Q: What does ML-r²SCAN+rVV10 with HSE06 band edges give for trigonal CaSb2O6(10-11) on tetragonal CdZnTe2(100) [zincblende (110)]?
A: The valence band offset Ev(CaSb2O6) − Ev(CdZnTe2) is -3.33 eV.

Q: What does ML-r²SCAN+rVV10 with HSE06 band edges give for Fm-3m NiO(100) on Pnma YFeO3(110)?
A: The valence band offset Ev(NiO) − Ev(YFeO3) is 0.62 eV.

Task: estimate the ML-r²SCAN+rVV10 with HSE06 band edges result for P42/mnm TiO2(110) on P63/mmc InGaO3(10-12).
Answer: valence band offset Ev(TiO2) − Ev(InGaO3) 0.76 eV

Task: estimate the ML-r²SCAN+rVV10 with HSE06 band edges result for Cmcm CaSO4(100) on P63/mmc MoS2(0001).
Answer: valence band offset Ev(CaSO4) − Ev(MoS2) -3.10 eV

Task: estimate the ML-r²SCAN+rVV10 with HSE06 band edges result for tetragonal Ga2AsP(100) [zincblende (110)] on cubic Cu3TaSe4(100).
Answer: valence band offset Ev(Ga2AsP) − Ev(Cu3TaSe4) 0.37 eV

Q: What does ML-r²SCAN+rVV10 with HSE06 band edges give for monoclinic Bi2In4S9(101) on cubic PbTe(100)?
A: The valence band offset Ev(Bi2In4S9) − Ev(PbTe) is -1.31 eV.

Q: What does ML-r²SCAN+rVV10 with HSE06 band edges give for triclinic Te3SeO8(001) on TiO2(101) (P42/mnm), coincidence cell 2?
A: The valence band offset Ev(Te3SeO8) − Ev(TiO2) is -0.14 eV.

Q: What does ML-r²SCAN+rVV10 with HSE06 band edges give for P63/m AcBr3(10-10) on P3121 Te(10-10)?
A: The valence band offset Ev(AcBr3) − Ev(Te) is -2.81 eV.